Output of a DFT surrogate for known or invented materials (not first-principles results).

| Formula | Symmetry | Functional | Result |
|---|---|---|---|
| Ir3GeBi2 | Cmcm | ML-r2SCAN meta-GGA | plasma frequency 4.53 eV |
| HfNbSn | Cmce | ML-r2SCAN meta-GGA | plasma frequency 3.08 eV |
| Cr5SnP2 | I4/mcm | ML-r2SCAN meta-GGA | plasma frequency 1.95 eV |
| Ta16SiRu9Rh2 | P4/mmm, #123 | ML-r2SCAN meta-GGA | plasma frequency 3.66 eV |
| Ru4Sb3 | Pbcm, #57 | ML-r2SCAN, from the Fermi surface | mean plasma frequency 2.23 eV |
| SnCr6Ta5 | Immm, #71 | ML-r2SCAN meta-GGA | plasma frequency 3.08 eV |
| PtBa5 | Cm, #8 | ML-r2SCAN meta-GGA | plasma frequency 1.38 eV |
| RhRuAs2 | Pmn21, #31 | ML-r2SCAN meta-GGA | plasma frequency 3.02 eV |
| Cu5Ru | P4/mmm | ML-r2SCAN meta-GGA | plasma energy in r2SCAN 5.92 eV |
| Cu2Co5Sb | I4/mmm, #139 | ML-r2SCAN meta-GGA | plasma frequency 4.76 eV |
| La4V3O4 | Amm2 | ML-r2SCAN meta-GGA | plasma frequency 1.83 eV |
| AlNi3Pd12 | P4/mmm, #123 | ML-r2SCAN meta-GGA | plasma frequency 4.51 eV |
| RhYCa2La | P4/mmm, #123 | ML-r2SCAN meta-GGA | plasma frequency 2.87 eV |
| Sc7ZnBa2 | P-4m2, #115 | ML-r2SCAN meta-GGA | plasma frequency 1.52 eV |
| Ti4SnC2Te | I41md | ML-r2SCAN meta-GGA | plasma frequency 3.12 eV |
| In5PtBa | P4/mmm, #123 | ML-r2SCAN meta-GGA | plasma frequency 4.98 eV |
| SnPdNi6 | I-42m, #121 | ML-r2SCAN meta-GGA | plasma frequency 4.54 eV |
| NiTe2PdBr | P21/m, #11 | ML-r2SCAN meta-GGA | plasma frequency 2.70 eV |
| Mn4RaO8 | I4/m, #87 | ML-r2SCAN+U | plasma frequency 1.75 eV |
| V2F | P-3m1, #164 | ML-r2SCAN, from the Fermi surface | mean plasma frequency 4.56 eV |
| Al7Au12Zr2 | P-3, #147 | ML-r2SCAN meta-GGA | plasma frequency 3.32 eV |
| CoPt2Ti | P-6m2, #187 | ML-r2SCAN meta-GGA | plasma frequency 3.24 eV |
| Mg6CrCd6 | P21/c | ML-r2SCAN meta-GGA | plasma frequency 4.61 eV |
| Rh3AlLa23Ac7 | Pmma, #51 | ML-r2SCAN meta-GGA | plasma frequency 1.70 eV |